According to ML-DFT-r2SCAN, Mg2Ag7Zn2 (space group Imm2) has a lowest volume plasmon energy E_p of 8 eV.

According to ML-DFT-r2SCAN, cubic IrS6Sr2Zr (space group Fm-3m) has a g(E_F) of 0.38 per eV per atom.

According to ML-DFT-r2SCAN, rhombohedral Ag2Ni3 (space group R-3m) has a maximum local moment m_max of 0.8 μB.

According to ML-r2SCAN shifted to the HSE06 gap+SOC, triclinic AgCl10Cs6I2Na5 (space group P-1) has a double refraction for 589 nm light of 0.013.

According to ML-DFT-r2SCAN, hexagonal Al3RhSi2Zr3 (space group P-62m) has a λ × ρ_0 of 21 ×10⁻¹⁶ Ω m².

According to ML-DFT-r2SCAN, Ti15Ag3SnRu18Rh3 (space group R3) has a ρ of 9 g/cc.

At the ML-DFT-r2SCAN level, rhombohedral La8PTc3Te4 (space group R-3m) shows an unscreened intraband plasma energy of 2.0 eV.

At the ML-DFT-r2SCAN level, tetragonal F5NaNbORb2 (space group I4mm) shows a cohesive energy of 4.7 eV atom⁻¹.

At the ML-r2SCAN shifted to the HSE06 gap level, orthorhombic MgO6Ta2 (space group Pnnm) shows an E_onset (direct absorption, α = 1/μm) of 5.3 eV.

According to ML-r2SCAN+rVV10, hexagonal Br3CsI9Rb3Sn2 (space group P63mc) has an electron eff. mass (ab plane) of 0.4 m_0.

At the ML-r2SCAN with HSE06's shift level, In2O3/Ga2O3-doped ZnO glass (8 mol% In2O3 and 5.7 mol% Ga2O3) (remark: a learned potential made the glass; this method failed a lab check) shows a refractive index at 633 nm of 2.08.

According to ML-DFT-r2SCAN, tetragonal Ge2MgO7Sr2 (space group P4mm) (temperature: 300 K) has a c-axis phonon thermal conductivity k_ph of 1.5 W m-1 K-1.